At the ML model of a dielectric-dependent hybrid with spin–orbit coupling level, the BaTiO3/CaHfxTi1−xO3 (x = 0.5) heterojunction, coherently strained to (001)-oriented K0.5Ag0.5NbO3 (remark: this method failed a lab check) shows a valence band offset Ev(BaTiO3) − Ev(CaHf0.5Ti0.5O3) of 0.56 eV.

According to ML-r2SCAN with HSE06 band edges, Hf3Si2 on ZnO(10-10) (remark: this method failed a lab check) has an electron barrier height of -0.24 eV.